Estimates from a network trained on simulations for materials that may not exist

| Compound | Theory | Remark | Electron barrier [eV] |
|---|---|---|---|
| V$_3$Pd–GaN (000$\bar{1}$) interface | ML-r²SCAN with HSE06 band edges | this method failed a lab check | 1.09 |
| VNi$_3$–AlGaN$_2$ (0001) interface | ML-r²SCAN with HSE06 band edges | this method failed a lab check | 1.64 |
| WIr$_3$–H-terminated diamond (111) interface | ML-r²SCAN with HSE06 band edges | this method failed a lab check | 4.68 |
| Er$_2$Pt–Ge (111) interface | ML-r²SCAN with HSE06 band edges | this method failed a lab check; 4f levels left out | 0.37 |
| NbS on ZnO(10-10) | ML-r²SCAN with HSE06 band edges | this method failed a lab check | 0.04 |
| V$_3$Si–AlN (10$\bar{1}$0) interface | ML-r²SCAN with HSE06 band edges | this method failed a lab check | 2.45 |
| BaGe–AlAs (110) interface | ML-r²SCAN with HSE06 band edges | this method failed a lab check | 0.77 |
| RuZn$_3$–Si (111) interface | ML-r²SCAN with HSE06 band edges | this method failed a lab check | 0.57 |